Machine-learning estimates, not calculations

Ta on Hf's site next to interstitial Na in m-HfO2 was studied in ML-estimated HSE06 (remark: shallow levels aren't counted), where its 0/-1 level, VBM-referenced equals 5.62 eV.
Migration of interstitial Zn in SiC [F-43m] (3C, charge 0) was studied in ML-predicted r2SCAN, where its migration barrier equals 1.4 eV.
Within ML-predicted HSE06, the Be interstitial in the first coordination shell of B substituting for Ge in alpha-Ge is found to have a neutral complex dissociation energy of 0.85 eV.
The Sc_Al substitutional defect with substitutional La on the Al site as its nearest neighbour in α-Al2O3 was studied in estimated HSE06, where its stabilization energy of the pair in La_Al(+1) + Sc_Al(0) → La_Al–Sc_Al(+1) equals 0.38 eV.
Within surrogate HSE06, the nearest-neighbour configuration of Pd substituting for Si and a single As atom replacing Si in silicon (remark: shallow levels aren't counted) is found to have a position of the +1/0 level above the VBM of 0.55 eV.
Within ML-estimated HSE06, the Be_i-Cu_i complex in wurtzite GaN is found to have a Fermi-level-dependent binding energy at the conduction band's bottom of 1.92 eV.
Within ML-HSE06, Y at a site normally held by Si directly beside C on the Si sublattice in α-quartz SiO2 is found to have a complex binding energy, C_Si(+1) + Y_Si(+1) → C_Si–Y_Si(+2) of 0.99 eV.
A complex of a vacancy on the Mo sublattice and the Sb_Mo substitutional defect at nearest-neighbour separation in 2H-MoS2 was studied in estimated HSE06, where its binding energy (positive if they attract) (Fermi level at the conduction band's bottom) equals -0.39 eV.
Within ML-predicted r2SCAN, Ta(i)(+1) in ZrO2 (monoclinic) is found to have a migration barrier of 2.7 eV.
Within estimated HSE06, F on O's site next to Lu on Ga's site in β-Ga2O3 is found to have a reaction energy gain for F_O(+1) + Lu_Ga(0) → F_O–Lu_Ga(+1) of 0.11 eV.
Within ML-HSE06, a complex of Al on the Sr site and substitutional Zn on the Sr sublattice in tetragonal SrTiO3 is found to have a charge-conserving binding energy for Al_Sr(+1) + Zn_Sr(0) → Al_Sr–Zn_Sr(+1) of 0.14 eV.
Within ML-HSE06, a nearest-neighbor pair of a Sb_Ge substitution and B on the Ge site in rutile GeO2 is found to have a binding energy of the 0 complex of 0.63 eV.
Within estimated HSE06, the first-neighbour pair formed by substitutional Sr on the Ga site and an extra Cu atom between lattice sites in zinc-blende GaP (remark: shallow levels aren't counted) is found to have a charge transition level (+1/0) below the conduction band minimum of 2.22 eV.
A complex of a lanthanum atom occupying a zinc site and tin at a zinc site in InGaZnO4 [P2/m] (an ordered alloy) was studied in surrogate HSE06 (remark: shallow levels aren't counted), where its ε(+3/+2) referenced to the valence band edge equals 2.76 eV.
Within ML-estimated r2SCAN, the Sn interstitial, q = +2 in Sc2O3 (bixbyite) is found to have a diffusion barrier of 1.55 eV.
Vanadium incorporated on the germanium sublattice paired with a hydrogen interstitial in zinc-blende Si$_{0.5}$Ge$_{0.5}$ (ordered alloy) was studied in ML-HSE06, where its binding energy (positive if they attract) (between neutral defects) equals 1.9 eV.